Machine-learning estimates, not calculations

| Crystal | System | Theory | Remark | Result |
|---|---|---|---|---|
| 4H-SiC | Ba atom occupying a C lattice site next to a C antisite on the Si site (BaC–CSi) | ML-estimated hybrid DFT (HSE06) | - | pairing energy for (Ba_C-C_Si)[0] formed from Ba_C[0] + C_Si[0] (positive if bound) 2.74 eV |
| monoclinic HfO₂ | hafnium divacancy (VHf–VHf) | estimated hybrid DFT (HSE06) | shallow levels aren't counted | triple acceptor level (2-/3-) below Ec 3.5 eV |
| wurtzite GaN | nitrogen divacancy (VN–VN) | ML-estimated hybrid DFT (HSE06) | - | pairing energy for (Vac_N-Vac_N)[2+] formed from Vac_N[+] + Vac_N[+] (positive if bound) -0.23 eV |
| alpha-Al₂O₃ | Cl atom occupying an O lattice site next to a Ge atom occupying an Al lattice site (ClO–GeAl) | ML-predicted hybrid DFT (HSE06) | - | pairing energy for neutral pair from neutral constituents (positive if bound) 3.87 eV |